README: all listed values are machine-learned estimates of what the stated method would give and should not be cited as calculations or measurements. Some random noise has been added.

We consider the Sb(0001)/TaN-ended ε-Fe2N-type Ta2N(-12-11) interface after the addition of 5.9 F atoms per square nanometre (remark: not checked against measurements), for which the estimated r2SCAN relaxed interfacial work of separation is 0.3 J/m².
Modelling the Zn interstitial and one Ru atom in an interstitial position in adjacent positions in the germanium lattice with estimated HSE06, one finds that the defect-pair binding energy (all species neutral, positive for attraction) is 1.4 eV.
For a system consisting of Zn occupying one Ge site with interstitial Li as its nearest neighbour in germanium, the estimated HSE06 binding energy (neutral pair relative to its separate neutral parts, positive if bound) is 1.3 eV.
Evaluating the relaxed work of separation for Pb(001) on MnP-type NiSi(111) with 1.44 ML of B where the two meet (remark: this method has passed no lab check, and failed one on pairs that react) with estimated r2SCAN+rVV10 gives about 0.9 J/m2.
The estimated r2SCAN result for the solute segregation energy (energy with the dopant at its preferred interface site less that with it in the semiconductor) of an interstitial Cu atom in the interfacial region of Os (hcp)/Si(001) (remark: an idealized interface) is -1.85 eV.
The complex binding energy (sum of the two neutral formation energies minus that of the neutral pair) for germanium with one Fe atom in an interstitial position sitting right next to a single Cr interstitial, according to estimated HSE06, is 2.0 eV.
With the estimated r2SCAN functional, the energy of segregation (dopant at the optimal interface site minus dopant in the semiconductor) for the W_i defect at the interface of CoSi on Si(111) (remark: an idealized interface) works out to about -1.9 eV.
Method: estimated r2SCAN; property: impurity-modified work of separation; structure: Nb(110) on Ti-ended 211 MAX-type Ti2AlN(0001) with C at 1/3 monolayer coverage where the two meet (remark: not checked against measurements); value: 5.5 J/m2.
In the estimated HSE06 description of the BiV cluster in silicon after capturing the Na interstitial, the capture energy (drop in energy on adding one neutral interstitial to the neutral cluster) is 1.8 eV.
The dopant segregation energy (best interface site relative to the semiconductor interior, negative if the interface is preferred) obtained with estimated r2SCAN for C substituting for Si at the interface of Si(001) with an overlayer of amorphous Sc0.8Y0.2O1.5 (remark: an idealized interface; a learned potential made the glass) is about -1.2 eV.
The predicted neutral complex binding energy for the first-neighbour pair formed by the Cl interstitial and the Cl_Ge substitutional defect in Ge (Fd-3m), using estimated HSE06, is about 2.07 eV.
[estimated HSE06] The binding energy (cost of moving the two defects far apart, all species neutral) for a pair of adjacent defects in silicon comprising one Zr atom in place of a host Si atom and Hf occupying one Si site is 2.5 eV.
Estimated defect-pair binding energy for the Pd interstitial directly beside substitutional Ni on the Ge site in SiGe, ordered as zinc blende (the real alloy is random) (remark: all defects neutral) (estimated HSE06): 1.7 eV.
Method: estimated HSE06; property: complex binding energy (sum of the two neutral formation energies minus that of the neutral pair); structure: a single Be atom replacing Si and a vacancy left by a missing Si atom in adjacent positions in the β-Si3N4 lattice; value: 1.7 eV.
The value we adopt for the estimated r2SCAN energy of segregation (dopant at the optimal interface site minus dopant in the semiconductor) of an interface between LaSi2 and SiGe(001) containing the Ti interstitial (remark: an idealized interface) is about -2.38 eV.
Going by estimated HSE06, the defect-pair binding energy (all species neutral, positive for attraction) for the B_i defect with Te occupying one P site as its nearest neighbour in zinc-blende InP should be about 0.5 eV.
Note that the estimated HSE06 pair binding energy (energy of the isolated neutral defects minus that of the neutral pair) for a single Se atom replacing S and one Mn atom adsorbed on the sheet side by side in monolayer WS2 is 0.6 eV.
[estimated HSE06] The binding energy (drop in energy from two distant neutral defects to one neutral pair) for a pair of adjacent defects in bulk 2H-WS2 comprising P at a site normally held by W and Sb at a site normally held by S is 0.8 eV.
